Estimates for ideal, clean interfaces

estimated r2SCAN+rVV10 run on TiAl(101) on top of HfGeO4(112) (remark: this method failed a lab check: a work of adhesion's change between two substrates) finished: W_sep = 2.6 J/m2
estimated r2SCAN+rVV10 run on Pm-3n V3Si(100) on I41/a SrWO4(001) (remark: this method failed a lab check: work of separation) finished: W_sep = 1.5 J/m2
estimated r2SCAN+rVV10 run on P63/mmc NbSe2(0001) on P6/mmm YbSi2(11-20) finished: W_sep = 0.9 J/m2
estimated r2SCAN+rVV10 run on BeTe(100) (F-43m) deposited on Cu2CdSnS4(001) (I-42m) finished: W_sep = 0.8 J/m2
estimated r2SCAN+rVV10 run on Cmcm ScSi(010) on I4/mmm Ba2ZnN2(101) (remark: this method failed a lab check: work of separation) finished: W_sep = 1.3 J/m2
estimated r2SCAN+rVV10 run on NiSb(10-11) (P63/mmc) deposited on CoGa3(001) (P42/mnm) finished: W_sep = 2.6 J/m2
estimated r2SCAN+rVV10 run on Rh(111) on SrVO3(110) (cubic perovskite structure) (remark: this method has passed no lab check, and failed one on pairs that react) finished: W_sep = 1.4 J/m2
estimated r2SCAN+rVV10 run on FeSe2(001) (Pnnm) deposited on ScAlN2(100) (Pmc21) [wurtzite (11-20)] finished: W_sep = 1.8 J/m2